Estimates from a network trained on simulations for known or invented materials.

SrNiF6 (R-3m), La on Sr's site, in the growth that favours it most
functional: ML-r2SCAN with HSE06 band edges
remark: further charges may be stable
defect formation energy at mid-gap: -0.12 eV

BiCrO<sub>3</sub> (R3c), antisite Cr on the Bi sublattice (CrBi), at the defect's most favorable μ limit
functional: ML-r2SCAN with HSE06 band edges
remark: further charges may be stable
defect formation energy at mid-gap: 1.97 eV

o-Zr<sub>3</sub>N<sub>4</sub>, Ni dopant on a Zr site (NiZr)
functional: an ML model of the study of a defect (r2SCAN, against HSE06's band edges)
remark: further charges may be stable
defect formation enthalpy at mid-gap E<sub>F</sub> under the growth conditions most favourable to the defect: 3.66 eV

BaY<sub>2</sub>O<sub>4</sub> (Pnma), interstitial H atom (H<sub>i</sub>), at the defect's most favorable μ limit
functional: ML-r2SCAN with HSE06 band edges
remark: further charges may be stable
defect formation energy at mid-gap: 0.59 eV

YMo<sub>2</sub>SbO<sub>9</sub> (C2/c), Re dopant on a Mo site (ReMo), at the defect's most favorable μ limit
functional: ML-r2SCAN with HSE06 band edges
remark: further charges may be stable
defect formation energy at mid-gap: 0.75 eV

Zn2V2O7 (P-1), interstitial Zn, in the growth that favours it most
functional: ML-r2SCAN with HSE06 band edges
remark: further charges may be stable
defect formation energy at mid-gap: 0.37 eV

BaTlBi (P3m1), Ba vacancy defect (VBa), at the defect's most favorable μ limit
functional: ML-r2SCAN with HSE06 band edges
remark: further charges may be stable
defect formation energy at mid-gap: 0.80 eV

Bi<sub>4</sub>Ga<sub>2</sub>O<sub>9</sub> (P-3c1), Ga vacancy defect (VGa), at the defect's most favorable μ limit
functional: ML-r2SCAN+rVV10 with HSE06 band edges
remark: further charges may be stable
defect formation energy at mid-gap: 0.36 eV

Li<sub>4</sub>WS<sub>5</sub> (P-1), interstitial W (W<sub>i</sub>), at the defect's most favorable μ limit
functional: ML-r2SCAN with HSE06 band edges
remark: further charges may be stable
defect formation energy at mid-gap: 0.98 eV

SrHfGe<sub>3</sub>O<sub>9</sub> (P-6c2), Sr vacancy defect (VSr), at the defect's most favorable μ limit
functional: ML-r2SCAN with HSE06 band edges
remark: further charges may be stable
defect formation energy at mid-gap: 2.58 eV

Sr<sub>2</sub>ScN<sub>2</sub>Br (Pnma), antisite N on the Sc sublattice (NSc), at the defect's most favorable μ limit
functional: ML-r2SCAN with HSE06 band edges
remark: further charges may be stable
defect formation energy at mid-gap: 4.32 eV

Hf<sub>3</sub>Ga<sub>7</sub>Cu<sub>15</sub>N<sub>26</sub> (P-1), C dopant on a N site (CN), at the defect's most favorable μ limit
functional: ML-r2SCAN with HSE06 band edges
remark: further charges may be stable
defect formation energy at mid-gap: 2.24 eV

CaYInTeSe<sub>2</sub> (Cmcm), Ca vacancy defect (VCa), at the defect's most favorable μ limit
functional: ML-r2SCAN+rVV10 with HSE06 band edges
remark: further charges may be stable
defect formation energy at mid-gap: -0.15 eV

MgTiO3 (R-3), Pd on Mg's site, in the growth that favours it most
functional: ML-r2SCAN with HSE06 band edges
remark: further charges may be stable
defect formation energy at mid-gap: 0.62 eV

InTiIrO6 (P42nm), interstitial In, in the growth that favours it most
functional: ML-r2SCAN with HSE06 band edges
remark: further charges may be stable
defect formation energy at mid-gap: 2.62 eV

Ba<sub>3</sub>SnO<sub>4</sub> (Pmn2<sub>1</sub>), interstitial Ga atom (Ga<sub>i</sub>)
functional: an ML model of the study of a defect (r2SCAN, against HSE06's band edges)
remark: further charges may be stable
defect formation enthalpy at mid-gap E<sub>F</sub> under the growth conditions most favourable to the defect: 2.73 eV

kotoite-type Mg<sub>3</sub>(BO<sub>3</sub>)<sub>2</sub>, Mo dopant on a B site (MoB), at the defect's most favorable μ limit
functional: ML-r2SCAN with HSE06 band edges
remark: further charges may be stable
defect formation energy at mid-gap: 2.52 eV

Rb<sub>3</sub>Tl<sub>3</sub>SnO<sub>8</sub> (R-3m), Sn vacancy defect (VSn), at the defect's most favorable μ limit
functional: ML-r2SCAN with HSE06 band edges
remark: further charges may be stable
defect formation energy at mid-gap: 5.09 eV

Fr<sub>2</sub>RbSn<sub>3</sub>Se<sub>3</sub>S<sub>6</sub> (P-1), N dopant on a S site (NS), at the defect's most favorable μ limit
functional: ML-r2SCAN+rVV10 with HSE06 band edges
remark: further charges may be stable
defect formation energy at mid-gap: 3.26 eV

K<sub>4</sub>TlY<sub>3</sub>O<sub>8</sub> (R-3m), interstitial H atom (H<sub>i</sub>), at the defect's most favorable μ limit
functional: ML-r2SCAN with HSE06 band edges
remark: further charges may be stable
defect formation energy at mid-gap: 0.46 eV

CdTe (P6<sub>4</sub>22), Y dopant on a Cd site (YCd), at the defect's most favorable μ limit
functional: ML-r2SCAN+rVV10 with HSE06 band edges
remark: further charges may be stable
defect formation energy at mid-gap: 0.48 eV

InGeTe<sub>3</sub> (P-31m), F dopant on a Te site (FTe), at the defect's most favorable μ limit
functional: ML-r2SCAN+rVV10 with HSE06 band edges
remark: further charges may be stable
defect formation energy at mid-gap: 0.91 eV

Mg2CdF6 (Pbcn), interstitial Zn, in the growth that favours it most
functional: ML-r2SCAN with HSE06 band edges
remark: further charges may be stable
defect formation energy at mid-gap: -0.12 eV

Mn<sub>2</sub>SnS<sub>4</sub> (P-42m), Mg dopant on a Mn site (MgMn), at the defect's most favorable μ limit
functional: ML-r2SCAN+rVV10 with HSE06 band edges
remark: further charges may be stable
defect formation energy at mid-gap: 0.17 eV